Surrogate-model predictions

With ML-hybrid DFT (HSE06), we obtain for the Mg_{Si}–Ni_{Si} pair in diamond cubic Si a pair binding energy (E_F at midgap, positive if bound) of 1.95 eV.